Output of a DFT surrogate for known or invented materials

ML-r2SCAN+rVV10 run on CdInPdSe in P3m1, no. 156 finished: shear modulus = 18.8 GPa
ML-DFT (r2SCAN) run on Ca5As2Pt9 in P1, no. 1 finished: shear modulus = 40.4 GPa
ML-DFT (r2SCAN) run on RbAgFe2O4 in Pc, no. 7 finished: shear modulus = 18.8 GPa
ML-r2SCAN+rVV10 run on AgIn2PSe2 in I-4m2, no. 119 finished: shear modulus = 17.1 GPa
ML-DFT (r2SCAN) run on Mn3Al in I-4, no. 82 finished: shear modulus = 56 GPa
ML-DFT (r2SCAN) run on Pd2PtSb in P4/mmm, no. 123 finished: shear modulus = 27.7 GPa
ML-r2SCAN+rVV10 run on LaMg4Ag2 in P42/mnm, no. 136 finished: shear modulus = 21.0 GPa
ML-DFT (r2SCAN) run on ZrNi2As2 in P-3m1 finished: shear modulus = 52 GPa
ML-r2SCAN+U run on Cs17Fe5O16 in Cm, no. 8 finished: shear modulus = 10.9 GPa
ML-DFT (r2SCAN) run on Sc2Pt5Rh3 in Cmc21, no. 36 finished: shear modulus = 79 GPa
ML-r2SCAN+rVV10 run on MgAl2Se4 in P63/m, no. 176 finished: shear modulus = 18.2 GPa
ML-DFT (r2SCAN) run on Ba4Tm2Sn6SO18 in P63mc finished: shear modulus = 55 GPa
ML-DFT (r2SCAN) run on Cs8P4Pd3N6O30 in Pna21, no. 33 finished: shear modulus = 8.2 GPa
ML-DFT (r2SCAN) run on Y4NiTe in Pnma, no. 62 finished: shear modulus = 29.4 GPa
ML-DFT (r2SCAN) run on Li2MnCu6GeS8 in P-43m, no. 215 finished: shear modulus = 27.9 GPa
ML-DFT (r2SCAN) run on NiCo2Se4 in C2/m, no. 12 finished: shear modulus = 47.6 GPa
ML-r2SCAN+rVV10 run on KRb2GaO3 in P1, no. 1 finished: shear modulus = 15.8 GPa
ML-DFT (r2SCAN) run on Li15Si4 in I-43d finished: shear modulus = 21.2 GPa
ML-DFT (r2SCAN) run on Mg8Zn(YO3)6 in R-3, no. 148 finished: shear modulus = 72 GPa
ML-DFT (r2SCAN) run on CaGa2Se4 (calcium selenogallate) in Fddd, no. 70 finished: shear modulus = 21.6 GPa
ML-r2SCAN+rVV10 run on RbLaIn4I8 in I-4, no. 82 finished: shear modulus = 6.7 GPa
ML-DFT (r2SCAN) run on MgPd2In3 in Fd-3m finished: shear modulus = 35.3 GPa
ML-DFT (r2SCAN) run on Sc8PtTa2 in C2/m, no. 12 finished: shear modulus = 33.3 GPa
ML-r2SCAN+rVV10 run on Sb2SiS6 in P-1, no. 2 finished: shear modulus = 11.0 GPa
ML-r2SCAN+rVV10 run on V2IrN in R3m, no. 160 finished: shear modulus = 161 GPa
ML-DFT (r2SCAN) run on V3Fe3Si2 in R32, no. 155 finished: shear modulus = 132 GPa
ML-r2SCAN+rVV10 run on Al2Se2S in Cc, no. 9 finished: shear modulus = 23.1 GPa
ML-DFT (r2SCAN) run on BaAl3Tc2 in P6/mmm, no. 191 finished: shear modulus = 47.2 GPa
ML-DFT (r2SCAN) run on WRh4Zn3 in I-42d, no. 122 finished: shear modulus = 86 GPa
ML-r2SCAN+U run on Na2Ca3F8 in R-3m finished: shear modulus = 19.3 GPa
ML-DFT (r2SCAN) run on Zn2HgTe3 in Cmc21, no. 36 finished: shear modulus = 20.4 GPa
ML-DFT (r2SCAN) run on CaPt4Al in I4/mmm, no. 139 finished: shear modulus = 62 GPa